Estimated by a model fitted to DFT

Q: What does surrogate HSE06 give for interstitially diffusing Zr in charge state +3 in SnO2 [P42/mnm] (rutile)?
A: The diffusion barrier is 1.24 eV.

Task: estimate the ML-HSE06 result for interstitial Br diffusion in CdTe [F-43m] (zinc-blende, charge +1).
Answer: energy barrier for diffusion (excluding formation) 0.66 eV

Task: estimate the ML-r2SCAN result for substitutional Ni on the N sublattice diffusing with a N vacancy in TiN (rock-salt).
Answer: hopping barrier for long-range diffusion 3.53 eV

Task: estimate the ML-estimated r2SCAN result for Al migration by the vacancy mechanism in NiSi2 [Fm-3m] (fluorite-type, on Si's site, paired with a vacancy of Si).
Answer: long-range migration barrier 1.8 eV

Task: estimate the estimated HSE06 result for the interstitial Be atom carrying total charge +2 in AlAs (zinc-blende).
Answer: hopping barrier for long-range diffusion 0.71 eV

Task: estimate the ML-r2SCAN result for mobile interstitial Mn in the +2 charge state in Sc2O3 [Ia-3] (bixbyite).
Answer: activation energy for migration 1.63 eV

Task: estimate the ML-predicted r2SCAN result for W_Ga + V_Ga complex [0] in Ga2O3 [C2/m] (β-phase).
Answer: rate-limiting migration barrier 2.97 eV

Task: estimate the ML-estimated r2SCAN result for migration of interstitial lanthanum in BN [F-43m] (zinc-blende, charge +3).
Answer: migration barrier 3.48 eV

Q: What does ML-r2SCAN give for mobile interstitial Be carrying total charge +2 in zinc-blende BAs?
A: The kinetic barrier to long-range diffusion is 1.14 eV.

Task: estimate the surrogate r²SCAN result for interstitial vanadium diffusion in trigonal La2 O3 [P-3m1] (hexagonal, +3 charge state).
Answer: migration barrier 1.61 eV

Task: estimate the ML-predicted r2SCAN result for sulfur migration by the vacancy mechanism in ZnSe [F-43m] (zinc-blende, on Se's site, paired with a vacancy of Se, charge +1).
Answer: migration barrier 1.84 eV

Task: estimate the ML-predicted r2SCAN result for interstitial La atoms [+3] in zinc-blende ZnS.
Answer: activation energy for migration 1.33 eV